Calculated results with some random noise added

- wurtzite GaN (No. 186), F–Be defect pair (Fᵢ–Be_Ga): approximate HSE06 hybrid DFT (remark: Be_Ga–F_i can rearrange into a lower defect) (0/-) CTL above the VBM 1.79 eV
- monoclinic HfO₂, S–Ba defect pair (S_O–Ba_Hf): approximate HSE06 hybrid DFT binding energy (Ba_Hf (q = -2) + S_O (q = +2) → (Ba_Hf-S_O) (q = 0), > 0 is attractive) 2.06 eV